Estimated by a model fitted to DFT

tetragonal GeO2, B on Ge's site next to interstitial Mn; ML-predicted HSE06 (remark: shallow levels aren't counted); transition level above valence band (+2/+1): 1.79 eV
bixbyite In2O3 (Ia-3), As_O-Ga_In pair; ML-HSE06 (remark: shallow levels aren't counted); ε(+1/0) above the valence band maximum: 2.13 eV
HfO2 (Pca21), magnesium at a hafnium site next to substitutional phosphorus on the hafnium sublattice; ML-HSE06 (remark: shallow levels aren't counted); -1/-3 level, VBM-referenced: 4.52 eV
monoclinic ZrO2, Al on Zr's site next to Na on Zr's site; ML-HSE06 (remark: shallow levels aren't counted); ε(-1/-2) above the valence band maximum: 1.2 eV
rutile TiO2, first-neighbour pair formed by one Y atom in place of a host Ti atom and Se on the O sublattice; ML-predicted HSE06 (remark: shallow levels aren't counted); position of the +1/-1 level above the VBM: 1.3 eV
4H-SiC, C_Si-Mo_Si complex; surrogate HSE06 (remark: shallow levels aren't counted); ε(+2/+1) referenced to the valence band edge: 0.6 eV
α-quartz SiO2 (P3221), nearest-neighbor pair of a Fe atom at an interstitial site and Ag substituting for Si; surrogate HSE06 (remark: shallow levels aren't counted); -1/-2 level relative to the VBM: 4.47 eV
zinc-blende GaAs (F-43m), Cu atom occupying a Ga site next to Y on the Ga site; estimated HSE06 (remark: shallow levels aren't counted); transition level above valence band (0/-1): 0.22 eV
wurtzite GaN, Fe on the Ga sublattice paired with Ta at a site normally held by Ga at nearest-neighbour distance; ML-HSE06 (remark: shallow levels aren't counted); position of the +2/+1 level above the VBM: 1.73 eV
diamond, nearest-neighbour pair of one Ni atom in an interstitial position and interstitial F; surrogate HSE06 (remark: shallow levels aren't counted); 0/-1 charge-state transition energy above the VBM: 3.34 eV
wurtzite AlN (P63mc), As on N's site next to Hf on Al's site; ML-predicted HSE06 (remark: shallow levels aren't counted); transition level above valence band (+3/+2): 0.28 eV
α-Al2O3, nearest-neighbor pair of an extra, interstitial copper atom and substitutional titanium on the aluminum sublattice; estimated HSE06 (remark: shallow levels aren't counted); energy of the +4/+3 transition above the valence band top: 0.36 eV